Wherever a method is named below, the value is a machine-learned estimate of what it would give, not a calculation or measurement. Some random noise has been added.

The ML-HSE06 number for the binding energy (cost of moving the two defects far apart, all species neutral) of the C_Ge substitutional defect next to As substituting for Si in SiGe, ordered as zinc blende (the real alloy is random) is 0.30 eV.
ML-HSE06 pairwise binding energy for a complex of a substitutional Ni atom and the Ge vacancy at nearest-neighbour separation in Ge (remark: all defects neutral): 1.1 eV.
For the vacancy-dopant cluster Sb3V in Ge (Fd-3m) after capturing an extra Mo atom between lattice sites, the incremental binding energy (separate cluster and interstitial minus the combined complex, all neutral) expected from ML-HSE06 is 1.9 eV.
Result for an extra B atom between lattice sites directly beside Re substituting for Si in silicon, ML-HSE06 level, binding energy (separated minus paired, all defects neutral): 2.9 eV.
For reference, the ML-HSE06 neutral complex binding energy for the nearest-neighbour pair of Ca on the Si sublattice and the Ni_i defect in silicon is 2.2 eV.
For the complex formed when the Cu interstitial joins a single Se3V defect in silicon, the ML-HSE06 interstitial trapping energy (energy before capture minus energy after, neutral charge states throughout) is 1.9 eV.
For the neutral complex binding energy for the H_i defect as a nearest neighbour of the Pd_Ge substitutional defect in SiGe, ordered as zinc blende (the real alloy is random), the ML-HSE06 value is 1.7 eV.
At the ML-HSE06 level, the incremental binding energy (separate cluster and interstitial minus the combined complex, all neutral) for an extra Fe atom between lattice sites held at a cluster of two S substituted next to a vacancy in Ge is 2.9 eV.
For a single Te atom replacing Si with a single Y atom replacing Si as its nearest neighbour in silicon (remark: all defects neutral), the ML-HSE06 pairwise binding energy is 2.9 eV.
The ML-HSE06 value of the total binding energy for a vacancy decorated with two C and one B on adjacent substitutional sites in Si (remark: all defects neutral) is about 1.6 eV.
Result for Si containing a single Zr atom replacing Si and the O_i defect as nearest neighbours, ML-HSE06 level, neutral-state binding energy: 1.0 eV.
